Estimates for ideal, clean interfaces

Within ML-r²SCAN+rVV10, MgCu2(100) on Nb2C(100) is found to have a work per unit area to separate the interface into two free surfaces of 3.4 J m⁻².

Within ML-r²SCAN+rVV10, BaPd(010) on AlTaO4(010) (remark: this method failed a lab check: work of separation) is found to have a work per unit area to separate the interface into two free surfaces of 1.3 J m⁻².